Estimates, from a fitted model

Columns: ML-estimated Debye temperature [K]; ML-estimated energy of formation [eV/at.]; ML-estimated thermal expansion coefficient α [ppm/K]
LaBe12.61O0.39 868 -0.23 9
Li2Bi 201 -0.55 31
Nb2As0.27P0.73C 555 -0.8 7.7
EuCu2Bi2Se2O4 228 -1.4 15
Mn2Os2O7 442 -1.5 6.0
TmPb2Fe5 242 -0.06 15
CsIrNO3 [Pnma, #62] 169 -0.9 26
In5FeP [P4/mmm] 224 -0.11 18
Mg2Zn3Ni7O16 471 -1.5 9
MgPdSi 355 -0.60 14
Ni3Al7 548 -0.46 13
Ca3SrNi2As2P2 310 -1.0 16
Sc2FeTe4 213 -1.0 14
Ni0.2Co0.8 454 -0.02 12
LaSi2Ge4Ir 308 -0.49 12
Ba0.85As12Ir3.84Pt0.16 [Im-3] 304 -0.55 8
GeReSi [Pnma, #62] 460 -0.20 9
Li0.3Rb0.7I 122 -1.6 45
AgGe 234 0.09 19
DyP2Pd2C 294 -0.67 11
Li7P3Se11 211 -0.8 22
V3Sb7 239 -0.15 14
Na5HfS6 273 -1.4 27
Co6Mo6N 462 -0.10 9